Calculated results with some random noise added

## monoclinic HfO2 in P21/c, C on O's site next to N on O's site
approximate HSE06 results
remark: the host may rearrange around C_O–N_O(+5); the host may rearrange around C_O(+6); C_O(+6) may not be converged; a level of C_O–N_O may be missing
E_bind ((C_O-N_O)[5+] from C_O[6+] + N_O[1-], positive = bound): 3.21 eV

## theta-Al₂O₃, V_Al-Mg_Al complex
approximate HSE06 results
remark: the host may rearrange around Mg_Al–v_Al(+1); Mg_Al–v_Al can rearrange into a lower defect; the host may rearrange around v_Al(+1)
E_bind ((Mg_Al-V_Al)[1+] from Mg_Al[0] + V_Al[1+], positive = bound): 0.63 eV

## tungstenite (WS₂) in P6₃/mmc, Cl_S-Cl_S complex
approximate HSE06 results
E_bind (Fermi level at the conduction band minimum, positive = bound): 0.49 eV

## 4H-SiC, O_C-Be_Si complex
approximate HSE06 results
E_bind ((Be_Si-O_C)[0] from Be_Si[2-] + O_C[2+], positive = bound): 3.69 eV

## CuAu-I ordered In₀.₅Ga₀.₅As, Si_Ga-Be_Ga complex, compositionally ordered alloy
approximate HSE06 results
remark: Be_Ga–Si_Ga(0) can rearrange into a lower defect
E_bind (neutral defects, positive = bound): 1.02 eV

## MgO in Fm-3m, Ga on Mg's site next to a vacancy of Mg
approximate HSE06 results
E_bind (neutral defects, positive = bound): 5.63 eV

## wurtzite GaN, Li_Ga-Al_Ga complex
approximate HSE06 results
E_bind ((Al_Ga-Li_Ga)[1-] from Al_Ga[0] + Li_Ga[1-], positive = bound): -0.09 eV

## bixbyite Y₂O₃, V_O-Si_Y complex
approximate HSE06 results
E_bind (Fermi level in the middle of the gap, positive = bound): 0.83 eV